Estimates, from a fitted model

# ML-estimated thermal conductivity [W/(m K)]; ML-estimated bulk modulus [GPa]
Ca1 Li1 P1: 5.1, 51
As2 Ca1 Sn1: 2.64, 47.4
Ca0.9981La0.0019PbO3: 2.52, 130
Cu0.75Ag0.2InTe1.92S0.08: 1.56, 42.2
O1.926Y0.11Zr0.89: 2.72, 182
ordered Ni2Sn0.75Ge0.25: 22.0, 157
F-43m Tm0.64Br0.36RhSb: 2.86, 108
Mg1 Sb1 Tm1: 14.2, 59
Ni1 O4 Y2 (Fd-3m): 3.70, 156
Eu0.97Ca0.03O: 2.46, 108
In1 O7 Tb1 Ti2: 1.67, 189
InSb0.94P0.06: 6.0, 48.6
Br3 La1 O9: 1.46, 39.3
Ag1 K1 S5 Si2: 0.92, 23.3
B4 Rb1 Te6: 2.76, 18.1
Ga2 Ge1 Se6 Zn1: 1.61, 42.4